Estimated by a model fitted to DFT

formula & space group & case & method & result \\
\hline
Ta & - & C on the Ta site paired with a Ta vacancy, bcc & ML-predicted r2SCAN & energy barrier for diffusion (excluding formation) 1.45 eV \\
monoclinic HfO2 & P21/c & F_O substitution paired with lanthanum substituting for hafnium & ML-estimated HSE06 & charge-neutral pair binding energy 5.35 eV \\